Machine-learning estimates, not calculations

Compound  Functional  Remark  Interfacial work of separation [J/m^2]
ThN(100) (Fm-3m) on CoPt(001) (P4/mmm)  estimated r2SCAN+rVV10  -  3.29
Ca(111) on top of VB(111)  estimated r2SCAN+rVV10  this method has passed no lab check, and failed one on pairs that react  2.43
Ta4N5(001) (I4/m) on Ag2SiS3(001) (P2_1/c)  estimated r2SCAN+rVV10  this method failed a lab check: work of separation  1.03
Pnma GeSe(100) on Cmcm CaPtO3(010)  estimated r2SCAN+rVV10  -  1.08
Re(10-11) (P6_3/mmc) on Co2B(101) (I4/mcm)  estimated r2SCAN+rVV10  -  5.11
K2PdCl4(001) (P4/mmm) on Zn3Mo2O9(10-2) (P2_1/m)  estimated r2SCAN+rVV10  -  0.44
Fd-3m LaPt2(100) on P-3m1 PtSe2(0001)  estimated r2SCAN+rVV10  -  1.41
GeO2(100) (P4_2/mnm) on Mg3NF3(100) (Pm-3m)  estimated r2SCAN+rVV10  -  1.16
Sr2Nb5O9(001) (P4/mmm) on HfB2(0001) (P6/mmm)  estimated r2SCAN+rVV10  -  2.34
F-43m YNiBi(110) on Pm-3m Ca3PN(110)  estimated r2SCAN+rVV10  -  1.31
TaAs2(20-1) (C2/m) on InSe(0001) (P6_3/mmc)  estimated r2SCAN+rVV10  this method failed a lab check: work of separation  0.29
KAlF4(001) (P4/mbm) on BaO(100) (Fm-3m)  estimated r2SCAN+rVV10  -  0.25
HfC(100) (Fm-3m) on VN(100) (Fm-3m)  estimated r2SCAN+rVV10  -  1.95
TiSi2(001) (Fddd) on KNdS2(0001) (R-3m)  estimated r2SCAN+rVV10  this method failed a lab check: work of separation  0.32
YSi2(001) (I4_1/amd) on GaP(100) (F-43m)  estimated r2SCAN+rVV10  this method failed a lab check: work of separation  2.36
Mo(110) on top of ZrSi(111)  estimated r2SCAN+rVV10  this method has passed no lab check, and failed one on pairs that react  4.15
Zr(0001) on TaN(11−20) (ε-TaN structure)  estimated r2SCAN+rVV10  this method has passed no lab check, and failed one on pairs that react  4.12
TiO2(100) (P4_2/mnm) on BiOI(001) (P4/nmm)  estimated r2SCAN+rVV10  -  0.17
Bi2Te3(0001) (R-3m) on WO3(001) (P4/nmm)  estimated r2SCAN+rVV10  -  0.24
Fm-3m Co2MnSi(211) on I41/amd YSi2(001)  estimated r2SCAN+rVV10  -  3.45
Pb2O3(10-1) (P2_1/c) on LaYO3(100) (Pnma)  estimated r2SCAN+rVV10  -  1.92
Ag2BaGeS4(001) (I-42m) on CaSO4(010) (Cmcm)  estimated r2SCAN+rVV10  -  0.56
I4/m Ti5Se4(110) on Im-3m Li(111)  estimated r2SCAN+rVV10  -  1.07
CoPt(001) (P4/mmm) on AlGaN2(010) (Pmc2_1) [wurtzite (10-10)]  estimated r2SCAN+rVV10  this method failed a lab check: work of separation  2.75